Approximate values from a learned model for real and hypothetical materials (not first-principles results)

MgAs2 (space group I4122), temp. 300 K
functional: ML-r2SCAN
isotopically pure lattice thermal conductivity: 7 W/(m K)

VGaBi2O7 (space group P2/c), at 300 K
functional: ML-r2SCAN
isotopically pure lattice thermal conductivity: 1.3 W/(m K)

Ba2Ca3Si2N6 (space group P-1), temperature: 300
functional: ML-r2SCAN
mean lattice thermal conductivity with one isotope of each element at 300 K by the Boltzmann equation in r2SCAN: 2.7 W/(m K)

BaAu2ZrS4 (space group I4/mmm), at 300 K
functional: ML-r2SCAN+rVV10
isotopically pure lattice thermal conductivity: 1.0 W/(m K)

Mg8In7WF40 (space group Cm), at 300 K
functional: ML-r2SCAN
isotopically pure lattice thermal conductivity: 3.0 W/(m K)

PbGe12Si11O48 (space group C2), at 300 K
functional: ML-r2SCAN
isotopically pure lattice thermal conductivity: 3.0 W/(m K)

Cs2LiAgN4O12 (space group C2/m), temp. 300 K
functional: ML-r2SCAN
isotopically pure lattice thermal conductivity: 0.6 W/(m K)

Al4Ni3BiSbO14 (space group C2/m), at 300 K
functional: ML-r2SCAN+U
isotopically pure lattice thermal conductivity: 15 W/(m K)

Sc2MoO6 (space group I41/acd), temp. 300 K
functional: ML-r2SCAN
isotopically pure lattice thermal conductivity: 3.1 W/(m K)

SrGe2SeS3 (space group Pmc21), temperature: 300
functional: ML-r2SCAN+rVV10
mean lattice thermal conductivity with one isotope of each element at 300 K by the Boltzmann equation in r2SCAN: 1.7 W/(m K)

BaCaI4 (space group I41/a)
functional: ML-r2SCAN+rVV10
mean lattice thermal conductivity with one isotope of each element at 300 K by the Boltzmann equation in r2SCAN: 0.4 W/(m K)

NaAlSi3O8 (space group P21/c), temp. 300 K
functional: ML-r2SCAN
isotopically pure lattice thermal conductivity: 2.2 W/(m K)

PdAlCr4S8 (space group I-4m2), temp. 300 K
functional: ML-r2SCAN
isotopically pure lattice thermal conductivity: 10 W/(m K)

CdAlSbS (space group R3m), temp. 300 K
functional: ML-r2SCAN+rVV10
isotopically pure lattice thermal conductivity: 10 W/(m K)

Tl3Ga3Sb2Se6 (space group P213)
functional: ML-r2SCAN+rVV10
mean lattice thermal conductivity with one isotope of each element at 300 K by the Boltzmann equation in r2SCAN: 0.4 W/(m K)

ordered Cs0.5Rb0.5Bi (space group P212121), temperature: 300
functional: ML-r2SCAN
mean lattice thermal conductivity with one isotope of each element at 300 K by the Boltzmann equation in r2SCAN: 0.25 W/(m K)

Cu2ZnSiSe2S2 (space group C2)
functional: ML-r2SCAN+rVV10
mean lattice thermal conductivity with one isotope of each element at 300 K by the Boltzmann equation in r2SCAN: 6 W/(m K)

Lu2Ti3WSe6O6 (space group R-3), temp. 300 K
functional: ML-r2SCAN
isotopically pure lattice thermal conductivity: 4 W/(m K)

Mg15Ti7Zn3O32 (space group P4322), temp. 300 K
functional: ML-r2SCAN
isotopically pure lattice thermal conductivity: 10 W/(m K)

BiTeAt (space group P3m1)
functional: ML-r2SCAN+rVV10
mean lattice thermal conductivity with one isotope of each element at 300 K by the Boltzmann equation in r2SCAN: 1.8 W/(m K)

RhSiTaO6 (space group P42nm), temp. 300 K
functional: ML-r2SCAN
isotopically pure lattice thermal conductivity: 17 W/(m K)

NaPrAl2Fe2SnSe8 (space group P-1), temp. 300 K
functional: ML-r2SCAN+rVV10
isotopically pure lattice thermal conductivity: 0.6 W/(m K)

YAl7V24O72 (space group P-1), temp. 300 K
functional: ML-r2SCAN
isotopically pure lattice thermal conductivity: 2.1 W/(m K)

Ca6Mg3Cd3InP9 (space group P21/c), temp. 300 K
functional: ML-r2SCAN
isotopically pure lattice thermal conductivity: 1.6 W/(m K)

KMnAs (space group P4/nmm), temp. 300 K
functional: ML-r2SCAN
isotopically pure lattice thermal conductivity: 5 W/(m K)

Mg4Si7O18 (space group Cccm)
functional: ML-r2SCAN
mean lattice thermal conductivity with one isotope of each element at 300 K by the Boltzmann equation in r2SCAN: 4 W/(m K)

Ba6Ca3In2TeO17 (space group Cmm2), temp. 300 K
functional: ML-r2SCAN
isotopically pure lattice thermal conductivity: 1.3 W/(m K)

BeSe (space group F-43m), at 300 K
functional: ML-r2SCAN+rVV10
isotopically pure lattice thermal conductivity: 170 W/(m K)

LiCuAl2Te4 (space group I-4)
functional: ML-r2SCAN+rVV10
mean lattice thermal conductivity with one isotope of each element at 300 K by the Boltzmann equation in r2SCAN: 8 W/(m K)

KZn2(BiO3)Br2 (space group R32)
functional: ML-r2SCAN
mean lattice thermal conductivity with one isotope of each element at 300 K by the Boltzmann equation in r2SCAN: 0.9 W/(m K)

BaFeSn(AsO4)3 (space group R3c), at 300 K
functional: ML-r2SCAN+U
isotopically pure lattice thermal conductivity: 1.7 W/(m K)

zinc indium telluride (ZnIn2Te4) (space group Cccm)
functional: ML-r2SCAN+rVV10
mean lattice thermal conductivity with one isotope of each element at 300 K by the Boltzmann equation in r2SCAN: 2.7 W/(m K)